Estimated by a model fitted to DFT

HfGe₂(010) (Cmcm) on an As₂O₅(100) (P2₁2₁2₁) substrate by surrogate r2SCAN+rVV10 (remark: this method failed a lab check: work of separation) -> interface separation energy 3.3 J m-2
Bi₂GeTe₄(0001) (R3̄m) on an AlP(110) (F4̄3m) substrate by surrogate r2SCAN+rVV10 -> interface separation energy 0.3 J m-2
TaNi₂(001) (I4/mmm) on a TlSbTe₂(0001) (R3̄m) substrate by surrogate r2SCAN+rVV10 (remark: this method failed a lab check: work of separation) -> interface separation energy 1.9 J m-2
TaGe₂(0001) (P6₂22) on a Bi₂Se₃(0001) (R3̄m) substrate by surrogate r2SCAN+rVV10 (remark: this method failed a lab check: work of separation) -> interface separation energy 0.9 J m-2